Throughout this document, values are a machine-learned model's estimates of what the named functional would produce, not calculations or measurements. Some random noise has been added.

Method: estimated r2SCAN; property: interface segregation energy; structure: the H interstitial where Rh<sub>2</sub>Ge meets Ge(111) (remark: an idealized interface); value: -1.30 eV.
In this work, the segregation energy (best interface site versus semiconductor bulk, negative values favour pile-up) for the Na interstitial at the interface of Rh<sub>2</sub>Si (Co2Si type) on Si(111) (remark: an idealized interface) at the estimated r2SCAN level is -1.89 eV.
Next is the Agᵢ-In_Si complex in zinc-blende SiGe (F-43m, No. 216, ordered alloy structure), where estimated HSE06 puts the complex binding energy (energy released on pairing) for neutral pair from neutral constituents at 1.3 eV.
At the estimated r2SCAN+rVV10 level, the impurity-modified work of separation for the Au(001)/YF<sub>3</sub>(111) interface with F at a coverage of 3/4 ML (remark: this method failed a lab check: a work of adhesion's change between two substrates) is 1.0 J/m^2.
For the interfacial work of separation for the Pt(001)/La<sub>2</sub>SiO<sub>5</sub>(100) interface with 3.8 S atoms per square nanometre (remark: this method failed a lab check: a work of adhesion's change between two substrates), the estimated r2SCAN+rVV10 value is 0.6 J/m^2.
The estimated HSE06 prediction for the complex binding energy for neutral defects (energy released on pairing) of the complex formed by N incorporated on the S sublattice and P incorporated on the S sublattice in zinc-blende ZnS is 0.8 eV.
Next is the (Ti_Si–H_i) defect complex in diamond cubic Si, where estimated HSE06 puts the binding energy (positive if they attract) (between neutral defects) at 1.3 eV.
Property: work of adhesion (energy per area to part the interface into relaxed surfaces, leaving the impurity where the energy is lower); system: NiAl(110) in contact with Ni<sub>2</sub>B(112) across an interface containing 7.1 S atoms per square nanometre (remark: this method has passed no lab check, and failed one on pairs that react); estimated r2SCAN+rVV10 value: 1.5 J/m^2.
With exchange and correlation described by estimated r2SCAN+rVV10, the impurity-modified work of separation for an interface holding 2.4 atoms/nm² of B between Rh(111) and LiNbO<sub>3</sub>(11-20) (remark: this method failed a lab check: a work of adhesion's change between two substrates) is about 1.28 J/m^2.
For Cd(0001) on B-terminated ZrB<sub>2</sub>(0001) with N impurities at 3.8e14 cm⁻² trapped beneath the film (remark: this method has passed no lab check, and failed one on pairs that react), estimated r2SCAN+rVV10 gives the relaxed work of separation as 1.15 J/m^2.
